Surrogate-model predictions for real and hypothetical materials.

ML-DFT-r2SCAN run on Ge2 Pt8 Si1 (C2/m) finished: real relative permittivity (n² − k²) at 633 nm = -2
ML-DFT-r2SCAN run on ZrCa2Ge2 (Cmcm) finished: real relative permittivity (n² − k²) at 633 nm = 6
ML-DFT-r2SCAN run on Er1 Ni2 P2 (I4/mmm) finished: real relative permittivity (n² − k²) at 633 nm = 2
ML-DFT-r2SCAN run on Na3Ca4F12 (P-62m) finished: real relative permittivity (n² − k²) at 633 nm = 2
ML-DFT-r2SCAN run on Ca4 O1 Pd2 (I4/mmm) finished: real relative permittivity (n² − k²) at 633 nm = -4
ML-DFT-r2SCAN run on Ga2 Mg1 Os2 Y1 (P-3m1) finished: real relative permittivity (n² − k²) at 633 nm = -4
ML-DFT-r2SCAN run on Ca2 Mg1 Ni3 Si4 (P-4m2) finished: real relative permittivity (n² − k²) at 633 nm = -6
ML-DFT-r2SCAN run on B3 Ir4 Ni3 Rh2 Sc1 Ti2 (P4/mmm) finished: real relative permittivity (n² − k²) at 633 nm = 10
ML-r²SCAN+rVV10 run on As1 Ba4 Bi4 Ga1 Y2 (R-3m) finished: real relative permittivity (n² − k²) at 633 nm = 9
ML-r²SCAN+rVV10 run on As2 Zr5 (Cmcm) finished: real relative permittivity (n² − k²) at 633 nm = 0
ML-DFT-r2SCAN run on LaTi4Rh5 (P4/mmm) finished: real relative permittivity (n² − k²) at 633 nm = 4
ML-DFT-r2SCAN run on Nb3 Se6 Zn1 (P6_3/mcm) finished: real relative permittivity (n² − k²) at 633 nm = 16